Machine-learning estimates, not calculations

2H-WS2 (P63/mmc), Cu on W's site next to interstitial K
functional: ML-hybrid DFT (HSE06)
complex binding energy for neutral defects (> 0 is attractive): 2.03 eV

β-Ga2O3 (C2/m), Si on Ga's site next to Te on O's site
functional: surrogate hybrid DFT (HSE06)
complex binding energy for Si$_\text{Ga}^{•}$ + Te$_\text{O}^{••}$ -> (Si$_\text{Ga}$–Te$_\text{O}$)$^{•••}$ (> 0 is attractive): -0.94 eV

ordered Hf$_{0.5}$Zr$_{0.5}$O$_2$ (Pc), titanium–iron complex (Ti$_\text{Hf}$–Fe$_\text{i}$), ordered alloy
functional: estimated hybrid DFT (HSE06)
complex binding energy for Ti$_\text{Hf}$′′ + Fe$_\text{i}^{×}$ -> (Ti$_\text{Hf}$–Fe$_\text{i}$)′′ (> 0 is attractive): 0.5 eV

zircon (ZrSiO$_4$), arsenic–yttrium complex (As$_\text{O}$–Y$_\text{Si}$)
functional: ML-predicted hybrid DFT (HSE06)
complex binding energy for neutral defects (> 0 is attractive): 2.92 eV

hexagonal lanthanum oxide (P$\bar{3}$m1), phosphorus–vacancy complex (P$_\text{O}$–V$_\text{O}$)
functional: surrogate hybrid DFT (HSE06)
complex binding energy for neutral defects (> 0 is attractive): 1.97 eV

zinc-blende Si$_{0.5}$Ge$_{0.5}$, cadmium–vacancy complex (Cd$_\text{Ge}$–V$_\text{Si}$), ordered alloy
functional: ML-predicted hybrid DFT (HSE06)
complex binding energy for n-type limit, E$_F$ = E$_c$ (> 0 is attractive): 0.36 eV

cubic diamond (carbon), substitutional germanium next to a vanadium interstitial defect
functional: estimated hybrid DFT (HSE06)
complex binding energy for Ge$_\text{C}^{×}$ + vanadium$_\text{i}^{•}$ -> (Ge$_\text{C}$–vanadium$_\text{i}$)$^{•}$ (> 0 is attractive): 0.55 eV

diamond cubic silicon (Fd$\bar{3}$m), silver–gallium complex (Ag$_\text{Si}$–Ga$_\text{Si}$)
functional: ML-hybrid DFT (HSE06)
complex binding energy for neutral defects (> 0 is attractive): 1.33 eV

rutile titanium dioxide (P4$_2$/mnm), carbon–vacancy complex (C$_\text{O}$–V$_\text{O}$)
functional: estimated hybrid DFT (HSE06)
complex binding energy for E$_F$ = E$_v$ + E$_g$/2 (> 0 is attractive): -0.08 eV

wurtzite GaN (P63mc), C on Ga's site next to interstitial Ni
functional: ML-predicted hybrid DFT (HSE06)
complex binding energy for C$_\text{Ga}^{•}$ + Ni$_\text{i}^{••}$ -> (C$_\text{Ga}$–Ni$_\text{i}$)$^{•••}$ (> 0 is attractive): 0.31 eV

w-aluminum nitride, yttrium–chromium complex (Y$_\text{Al}$–Cr$_\text{i}$)
functional: ML-hybrid DFT (HSE06)
complex binding energy for n-type limit, E$_F$ = E$_c$ (> 0 is attractive): 0.72 eV

cubic indium oxide, yttrium–zinc complex (Y$_\text{In}$–Zn$_\text{In}$)
functional: ML-predicted hybrid DFT (HSE06)
complex binding energy for neutral defects (> 0 is attractive): 0.16 eV

wurtzite ZnO (P63mc), Mg on Zn's site next to Y on Zn's site
functional: ML-hybrid DFT (HSE06)
complex binding energy for E$_F$ = E$_v$ + E$_g$/2 (> 0 is attractive): 0.01 eV

beta-Si3N4 (P63/m), Sb on Si's site next to a vacancy of Si
functional: ML-hybrid DFT (HSE06)
complex binding energy for Sb$_\text{Si}^{•}$ + V$_\text{Si}^{×}$ -> (Sb$_\text{Si}$–V$_\text{Si}$)$^{•}$ (> 0 is attractive): 1.01 eV

HfSiO4 (I41/amd), B on Si's site next to interstitial F
functional: ML-estimated hybrid DFT (HSE06)
complex binding energy for B$_\text{Si}$′ + F$_\text{i}$′ -> (B$_\text{Si}$–F$_\text{i}$)′′ (> 0 is attractive): -0.41 eV

C-type yttrium oxide, fluorine–lithium complex (F$_\text{i}$–Li$_\text{i}$)
functional: ML-estimated hybrid DFT (HSE06)
complex binding energy for n-type limit, E$_F$ = E$_c$ (> 0 is attractive): 0 eV